Estimated by a model fitted to DFT

formula, space group, system, method, remark, result
α-alumina, "R-3c, no. 167", v(O)–Cuᵢ, surrogate HSE06 hybrid DFT, shallow levels aren't counted, transition level above valence band (-1/-3) 8.02 eV
baddeleyite-type hafnium oxide, -, P(O)–v(Hf), estimated HSE06 hybrid DFT, shallow levels aren't counted, transition level above valence band (+5/+3) 1.25 eV
HZO, "Pc, no. 7", "Se(O)–Sr(Zr), long-range-ordered alloy", surrogate HSE06 hybrid DFT, shallow levels aren't counted, transition level above valence band (0/-2) 2.29 eV
β-gallium oxide, -, Al(Ga)–Mnᵢ, estimated HSE06 hybrid DFT, shallow levels aren't counted, transition level above valence band (+2/+1) 2.65 eV
wurtzite GaN, P63mc, C on Ga's site next to F on N's site, surrogate HSE06 hybrid DFT, shallow levels aren't counted, transition level above valence band (+3/+1) 1.98 eV
diamond-cubic Ge, Fd-3m, Ti on Ge's site next to interstitial H, ML-estimated HSE06 hybrid DFT, shallow levels aren't counted, transition level above valence band (+1/-1) 0.36 eV
BN, F-43m, Ga on B's site next to Sc on B's site, ML-HSE06 hybrid DFT, shallow levels aren't counted, transition level above valence band (+1/0) 0.09 eV